Estimated by a model fitted to DFT

a tetragonal MoO2(001)/hexagonal WN(0001) junction was studied in estimated r2SCAN+rVV10, where its work of separation equals 3.71 J/m².